Estimated by a model fitted to DFT

Compound	Space group	System	Functional	Remark	Result
α-Al₂O₃	-	nearest-neighbor Sn_Al–Mg_Al pair	ML-estimated HSE	shallow levels aren't counted	(0/+) level relative to the valence band maximum 0.27 eV
2H-WSe₂	-	nearest-neighbor C_W–Ba_W pair	estimated HSE	shallow levels aren't counted	(0/+) level relative to the valence band maximum 0.07 eV
GaN	-	nearest-neighbor Niᵢ–S_N pair	ML-estimated HSE	shallow levels aren't counted	(+/2+) level relative to the valence band maximum 1.21 eV
ferroelectric orthorhombic HfO₂	-	nearest-neighbor Naᵢ–Sr_Hf pair	estimated HSE	shallow levels aren't counted	(-/+) level relative to the valence band maximum 1.07 eV
beta-Ga2O3	C2/m	F on O's site next to interstitial Cr	ML-estimated HSE	shallow levels aren't counted	(3+/4+) level relative to the valence band maximum 1.06 eV
α-quartz SiO₂	-	nearest-neighbor Sr_Si–F_O pair	surrogate HSE	shallow levels aren't counted	(-/0) level relative to the valence band maximum 2.23 eV
4H-SiC	-	nearest-neighbor Siᵢ–V_C pair	surrogate HSE	shallow levels aren't counted	(+/2+) level relative to the valence band maximum 1.15 eV
wurtzite AlN	P63mc	Be on Al's site next to Nb on Al's site	ML-HSE	shallow levels aren't counted	(0/+) level relative to the valence band maximum 3.53 eV
Si	-	defect pair of the vanadium interstitial and a substitutional beryllium impurity	surrogate HSE	shallow levels aren't counted	(0/+) level relative to the valence band maximum 0.15 eV
monoclinic ZrO₂	#14	nearest-neighbor Clᵢ–Sc_Zr pair	ML-estimated HSE	shallow levels aren't counted	(0/+) level relative to the valence band maximum 0.84 eV